Surrogate-model predictions

Calculations on P-3m1 La2O2S(0001) on P-421m BaSe3(100) with estimated r2SCAN+rVV10 yield a work of separation of 0.99 J/m². Calculations on CuInSe2(101) covered by SrGa4(103) with estimated r2SCAN+rVV10 (remark: this method failed a lab check: work of separation) yield a work of separation of 0.93 J/m².